## Sr₃Ac₇Ga₄ [C2/m, No. 12]
ML-DFT-r2SCAN results
plasma frequency: 1.53 eV

## Nb₇Ni₈P₃O₃₀ [C2/m, No. 12]
ML-r²SCAN+U, with HSE06's ε∞ results
static dielectric constant: 14.3